{"compound": "Ba4Be9Ge2O17", "space_group": "Cm", "method": "ML-r2SCANh", "density [g/cm³]": 4.74}
{"compound": "GaNi3O6", "space_group": "P6322", "method": "ML-DFT (r2SCAN)", "density [g/cm³]": 6.01}
{"compound": "K2PuCl4Br2", "space_group": "C2/m", "method": "ML-r2SCAN+U", "density [g/cm³]": 3.55}
{"compound": "SrCuC", "space_group": "P4_2/m", "method": "ML-DFT (r2SCAN)", "density [g/cm³]": 4.58}
{"compound": "ordered Zr1.5Ti1.5CrN6", "space_group": "C2/m", "method": "ML-DFT (r2SCAN)", "density [g/cm³]": 5.24}
{"compound": "Sr16As7MoO32", "space_group": "C2/m", "method": "ML-HSEsol", "density [g/cm³]": 5.07}
{"compound": "Cu4InGe", "space_group": "F-43m", "method": "ML-DFT (r2SCAN)", "density [g/cm³]": 8.72}
{"compound": "Li6Hf2MgCo6Se17", "space_group": "P2_1/c", "method": "ML-DFT (r2SCAN)", "density [g/cm³]": 6.01}